Estimates, from a fitted model

# ML-estimated rigidity modulus [GPa]; ML-estimated formation enthalpy [eV/atom]; ML-estimated volume per atom [Å^3]; ML-estimated thermal conductivity [W/(m K)]
Ag3V: 37 0.14 16.55 29
Er6Tl2Cd3SiS15: 27 -1.60 22.9 0.9
BiGaNi2Te2: 24 -0.32 21.7 11
Sb0.45P0.55: 26 -0.03 23.6 5.9
Mo0.39Pd0.61: 90 -0.09 14.74 35
Y-Pt-Mg compound YPt5Mg: 76 -0.83 16.68 26
Ba3NaLi6AlGe4: 23 -0.48 24.0 1.1
Yb-Ni compound Yb2Ni: 17 -0.24 25.4 4.0
Mo0.92Ga0.08: 110 -0.04 15.41 51
titanium zirconium carbide Ti0.3Zr0.7C0.97: 170 -1.03 12.44 32
AgCa2CoF9Na2: 28 -3.06 13.35 1.2
Bi4Fe3N5Ti2Zn3: 42 -0.38 15.34 7.0
Co-Ni compound Co0.98Ni0.02: 79 0.00 11.08 130
potassium barium fluoride KBaF3 (space group Pm-3m, no. 221): 19 -3.66 20.5 2.3
Mg3Sb1.98Te0.02: 15 -0.49 26.3 1.6
Hg2O5S: 17 -1.08 14.15 1.7
molybdenum aluminum boride Mo5AlB2: 140 -0.37 12.77 23
Mn2O8SbTa: 90 -2.24 11.06 3.9
Al(MnGe)2: 60 -0.21 15.03 9
W0.83Nb0.17O3: 54 -2.27 14.23 3.4
potassium thallium fluoride KTlF3: 11 -2.32 19.38 1.3
H22Si17: 11 0.06 15.50 8.0
F2N (space group Fm-3m, no. 225): 4.4 -0.54 14.97 2.2
Mo2NiO8Sb: 37 -1.76 12.72 2.2
Ca12Cl2Ge2O17Pt2: 42 -2.76 14.45 1.8
Ge0.76Sn0.24 (space group Im-3m, no. 229): 37 0.07 22.9 22
OsSe1.6S0.4: 100 -0.43 16.95 8.0
O4RuSe4Sm4: 39 -2.59 18.80 1.8
indium(III) chloride: 7.8 -1.40 26.5 1.7